Machine-learning estimates, not calculations

tetragonal W5Si3 (101) on cubic FeRh (110) / surrogate r2SCAN+rVV10 / ideal work of separation: 3.9 J/m²
P4/mmm PdHg(101) on P42/n Nb3Si(110) / surrogate r2SCAN+rVV10 / ideal work of separation: 3.3 J/m²
cubic PdCu3 (111) on B2 TiRe (111) / surrogate r2SCAN+rVV10 / ideal work of separation: 3.9 J/m²
tetragonal Mo2B (001) on orthorhombic La3TaO7 (100) / surrogate r2SCAN+rVV10 (remark: this method failed a lab check: work of separation) / ideal work of separation: 1.1 J/m²
Fm-3m Pb(100) on P4/mmm MnPt(110) / surrogate r2SCAN+rVV10 / ideal work of separation: 2 J/m²
P6/mmm NdGa2(10-11) on Cmcm DyCl3(010) / surrogate r2SCAN+rVV10 (remark: this method failed a lab check: work of separation) / ideal work of separation: 0.7 J/m²
cubic ScSb (100) on tetragonal ZrAl3 (001) / surrogate r2SCAN+rVV10 / ideal work of separation: 1.9 J/m²
cubic LuS (100) on orthorhombic AlInN2 (010) [wurtzite (10-10)] / surrogate r2SCAN+rVV10 (remark: this method failed a lab check: work of separation) / ideal work of separation: 2 J/m²
Zn (0001)/YAlO3 (001) stack / surrogate r2SCAN+rVV10 (remark: this method failed a lab check: a work of adhesion's change between two substrates) / ideal work of separation: 0.7 J/m²
Y (0001)/B-terminated Ta2B (001) stack / surrogate r2SCAN+rVV10 (remark: this method has passed no lab check, and failed one on pairs that react) / ideal work of separation: 3.5 J/m²
cubic Mo3Ge (100) on AlB2-type YSi2 (11-20) / surrogate r2SCAN+rVV10 / ideal work of separation: 3.2 J/m²
cubic TaIr3 (110) on palmierite-type Ba3P2O8 (0001) / surrogate r2SCAN+rVV10 (remark: this method failed a lab check: work of separation) / ideal work of separation: 0.9 J/m²
orthorhombic Sr2Ta2O7 (010) on spinel Co3O4 (100) / surrogate r2SCAN+rVV10 / ideal work of separation: 1.4 J/m²
trigonal Pr2O2S (01-11) on orthorhombic Sb2S3 (101) / surrogate r2SCAN+rVV10 / ideal work of separation: 0.6 J/m²
trigonal Sc2C (0001) on cubic TmAu (110) / surrogate r2SCAN+rVV10 / ideal work of separation: 2.4 J/m²
fcc Pd (111) on orthorhombic Sr2Si (010) / surrogate r2SCAN+rVV10 (remark: this method failed a lab check: work of separation) / ideal work of separation: 3.2 J/m²
Im-3m W(100) on F-43m SiGe(110) / surrogate r2SCAN+rVV10 (remark: this method failed a lab check: work of separation) / ideal work of separation: 4.3 J/m²
Fm-3m TbAs(100) on P4/nmm LaSF(001) / surrogate r2SCAN+rVV10 (remark: this method failed a lab check: work of separation) / ideal work of separation: 1.2 J/m²
P-3m1 Co2AlSi2(0001) on Fm-3m Li2O(111) / surrogate r2SCAN+rVV10 (remark: this method failed a lab check: work of separation) / ideal work of separation: 0.5 J/m²
P6/mmm VB2(10-11) on P63/mcm Sc5Ge3(10-10) / surrogate r2SCAN+rVV10 / ideal work of separation: 3.6 J/m²
hexagonal WC (10-10) on orthorhombic CuSbS2 (001) / surrogate r2SCAN+rVV10 (remark: this method failed a lab check: work of separation) / ideal work of separation: 1.2 J/m²
Pnma PdGe(011) on P-421c Pd4S(110) / surrogate r2SCAN+rVV10 / ideal work of separation: 3.1 J/m²
antiperovskite Ti3InN (111) on D88 Ti5Si3 (10-10) / surrogate r2SCAN+rVV10 / ideal work of separation: 3.7 J/m²
Sn (100)/Ca-terminated CaTiO3 (010) stack / surrogate r2SCAN+rVV10 (remark: this method failed a lab check: a work of adhesion's change between two substrates) / ideal work of separation: 0.5 J/m²
cubic HoTl (110) on cubic PbS (110) / surrogate r2SCAN+rVV10 (remark: this method failed a lab check: work of separation) / ideal work of separation: 1.5 J/m²
cubic ScPt3 (111) on rhombohedral Bi2Te2Se (0001) / surrogate r2SCAN+rVV10 (remark: this method failed a lab check: work of separation) / ideal work of separation: 1.3 J/m²
bcc Li (110) on tetragonal TaO2 (110) / surrogate r2SCAN+rVV10 / ideal work of separation: 1.8 J/m²
P63/mmc AlTi4N3(0001) on P6/mmm FeSn(10-10) / surrogate r2SCAN+rVV10 / ideal work of separation: 3.5 J/m²
Fd-3m YIr2(110) on P63/mmc Re(10-10) / surrogate r2SCAN+rVV10 / ideal work of separation: 4.6 J/m²
P42/nmc ZrO2(101) on Pnma BaCO3(001) / surrogate r2SCAN+rVV10 / ideal work of separation: 0.4 J/m²
P-62m TaN(10-11) on Pm-3m NbIr3(110) / surrogate r2SCAN+rVV10 / ideal work of separation: 4.2 J/m²
rhombohedral CdCN2 (01-12) on cubic NaBr (110) / surrogate r2SCAN+rVV10 / ideal work of separation: 0.4 J/m²